Approximate values: calculated results with some random noise added.

If approximate DFT (r2SCAN) is used for vacancy-assisted diffusion of substitutional Hf on Ti sites in anatase titanium(IV) oxide (charge state -4) (remark: The r2SCAN search in 216 sites also met a path whose top is at only about 2.3 eV), the resulting max. E<sub>TS</sub> over solute jumps is about 2.8 eV.
For a tetragonal SnO (001)/trigonal MgO<sub>2</sub>H<sub>2</sub> (0001) stack, the valence band offset (SnO relative to MgO<sub>2</sub>H<sub>2</sub>) expected from approximate r2SCAN+rVV10 with HSE06 band edges is 1.33 eV.
If approximate DFT (r2SCAN) is used for H diffusing interstitially in 4H-carborundum (charge state -1), the resulting upper-bound migration barrier for 3D percolation is about 2.64 eV.
Property: (0/-2) transition level below the conduction band; system: a vacant Zr site (Vac<sub>Zr</sub>) in zircon (ZrSiO<sub>4</sub>) (remark: the host may rearrange around v_Zr(0)); approximate hybrid DFT (HSE06) value: about 4.8 eV.
Within approximate r2SCAN+rVV10 with HSE06 band edges, the valence band offset (arsenene relative to LaOBr) for a LaOBr/arsenene van der Waals heterostructure (remark: this method failed a lab check: barrier for holes) comes to 2.47 eV.
Here the pair binding energy (In<sub>Hf</sub>[-1] + Sr<sub>Hf</sub>[0] → (In<sub>Hf</sub>–Sr<sub>Hf</sub>)[-1], > 0 is attractive) for the Sr–In complex (Sr<sub>Hf</sub>–In<sub>Hf</sub>) in monoclinic hafnium(IV) oxide (P2<sub>1</sub>/c, #14) (remark: the host may rearrange around In_Hf–Sr_Hf(-1); the host may rearrange around Sr_Hf(0)) is given by approximate hybrid DFT (HSE06) as about 0.6 eV.
Density functional theory with approximate r2SCAN with HSE06 band edges puts the p-type Schottky barrier for MoNi on amorphous SiO<sub>2</sub> (remark: a learned potential made the glass; doubtful) at 5.09 eV.
Note that the approximate DFT (r2SCAN) unrelaxed W<sub>sep</sub> for AlW on amorphous SiO2 (remark: a learned potential made the glass) is 0.9 J m⁻².
Approximate HSE06+SOC predicts the conduction band offset (GaAs<sub>0.6875</sub>Sb<sub>0.3125</sub> relative to InP) for InP/GaAs0.6875Sb0.3125 on InP(001) to be about 0.1 eV.
For the O–C complex (O<sub>S</sub>–C<sub>S</sub>) in 2H-moly disulfide (P6<sub>3</sub>/mmc, #194) (remark: C_S–O_S(-1) has its parts in two layers; at or just beyond a band edge in HSE06), the approximate hybrid DFT (HSE06) (-1/-2) double acceptor level below the conduction band is -0.11 eV.
In the approximate r2SCAN+rVV10 with HSE06 band edges description of a PtTeSe/WSe<sub>2</sub> van der Waals heterostructure, the conduction band offset (PtTeSe relative to WSe<sub>2</sub>) is -1.24 eV.
Density functional theory with approximate DFT (r2SCAN) puts the (-2/-4) transition level above the valence band for the P–P complex (P<sub>Si</sub>–P<sub>Si</sub>) in sinoite (disilicon dinitride oxide) (remark: some electrons of P_Si–P_Si(-4) may be the host's own; P_Si–P_Si(-4) may not be converged) at 5.88 eV.
For the H–F complex (H<sub>i</sub>–F<sub>O</sub>) in hafnium(IV) oxide (Pca2<sub>1</sub>, #29), the (0/-2) transition level below the conduction band expected from approximate hybrid DFT (HSE06) is 0.45 eV.
Next is the W–N complex (W<sub>In</sub>–N<sub>O</sub>) in indium gallium zinc oxide (P2/m, #10, modeled as an ordered alloy) (remark: N_O–W_In(+5) is lower with its parts further apart; the host may rearrange around N_O–W_In(+5); N_O–W_In(+5) may not be converged; the host may rearrange around N_O(+2); W_In(+3) may not be converged), where approximate DFT (r2SCAN) puts the pair binding energy (N<sub>O</sub>[+2] + W<sub>In</sub>[+3] → (N<sub>O</sub>–W<sub>In</sub>)[+5], > 0 is attractive) at about -0.74 eV.
